Surrogate-model predictions

Crystal; System; Functional; Migration enthalpy [eV]
diamond; As_C + V_C complex in charge state -1; surrogate r2SCAN; 8.24